Rough figures, taken from calculations and perturbed at random.

The approximate DFT (r2SCAN) prediction for the transition level ε(+1/0) measured from the VBM of P on Si's site next to Sb on Si's site in diamond cubic Si (Fd-3m) is about 0.49 eV.
The approximate PBE0 value of the transition level ε(+1/0) measured from the VBM for a complex of fluorine incorporated on the oxygen sublattice and zirconium incorporated on the hafnium sublattice in hafnium dioxide (Pca2_1, orthorhombic) is about 5.16 eV.
In this work, the transition level ε(0/-1) measured from the VBM for a complex of titanium incorporated on the gallium sublattice and zinc incorporated on the gallium sublattice in monoclinic gallia at the approximate hybrid DFT (HSE06) level is 4.2 eV.
The approximate DFT (r2SCAN) value of the transition level ε(-1/-2) measured from the VBM for a complex of a germanium substitutional and a zinc substitutional in diamond cubic silicon is about 0.34 eV.
For the transition level ε(0/-2) measured from the VBM for a complex of strontium incorporated on the zirconium sublattice and titanium incorporated on the zirconium sublattice in m-zirconium oxide (remark: the host may rearrange around Sr_Zr–Ti_Zr(0)), the approximate DFT (r2SCAN) value is 0.5 eV.
Based on approximate hybrid DFT (HSE06), the transition level ε(-1/-2) measured from the VBM for a complex of indium incorporated on the hafnium sublattice and silicon incorporated on the hafnium sublattice in monoclinic hafnium dioxide (P2_1/c, monoclinic) (remark: some electrons of In_Hf–Si_Hf(-2) may be the host's own) is estimated at about 4.5 eV.
At the approximate DFT (r2SCAN) level, the transition level ε(0/-1) measured from the VBM for a complex of an indium substitutional and the nickel interstitial in diamond cubic silicon is about 0.24 eV.
The transition level ε(0/-1) measured from the VBM that approximate hybrid DFT (HSE06) assigns to carbon incorporated on the sulfur sublattice in 2H-molybdenum(IV) sulfide is about 1.1 eV.
In the case of a complex of germanium incorporated on the silicon sublattice and a vacant nitrogen site in β-silicon nitride, the transition level ε(+3/+1) measured from the VBM from approximate DFT (r2SCAN) is -0.5 eV.
Question: For a complex of fluorine incorporated on the oxygen sublattice and gallium incorporated on the hafnium sublattice in ordered Hf0.5Zr0.5O2 (Pc, monoclinic, ordered alloy phase) (remark: the host may rearrange around F_O–Ga_Hf(-2)), what is the transition level ε(0/-2) measured from the VBM in approximate hybrid DFT (HSE06)? Answer: 5.0 eV.
For a system consisting of interstitial H next to interstitial H in rutile TiO2 (P42/mnm) (remark: sensitive to the host's soft mode), the approximate hybrid DFT (HSE06) transition level ε(+2/0) measured from the VBM is 3.0 eV.
Here the transition level ε(+1/0) measured from the VBM for a complex of nitrogen incorporated on the oxygen sublattice and niobium incorporated on the tin sublattice in rutile stannic oxide (P4_2/mnm, tetragonal) is given by approximate DFT (r2SCAN) as 0.97 eV.
What does approximate hybrid DFT (HSE06) give for the transition level ε(0/-1) measured from the VBM of a complex of gallium incorporated on the hafnium sublattice and yttrium incorporated on the hafnium sublattice in ordered Hf0.5Zr0.5O2 (Pc, monoclinic, ordered alloy phase) (remark: the host may rearrange around Ga_Hf–Y_Hf(0))? 0.25 eV.
We consider Si on Hf's site next to Ta on Hf's site in HfO2 (Pca21), for which the approximate hybrid DFT (HSE06) transition level ε(-1/-2) measured from the VBM is 5.2 eV.
Density functional theory with approximate hybrid DFT (HSE06) puts the transition level ε(+1/0) measured from the VBM for Mg on Al's site next to N on O's site in α-Al2O3 (R-3c) at about 1.2 eV.
The entry for a complex of aluminum incorporated on the gallium sublattice and manganese incorporated on the gallium sublattice in wurtzite gallium(III) nitride records the approximate hybrid DFT (HSE06) transition level ε(0/-1) measured from the VBM as 1.97 eV.
